Machine-learning estimates, not calculations

{"formula": "AlN", "case": "Fe_{Al}-C_{N} pair", "xc": "ML-HSE06 hybrid DFT", "remark": "shallow levels aren't counted", "(+/0) CTL above the VBM [eV]": 0.7}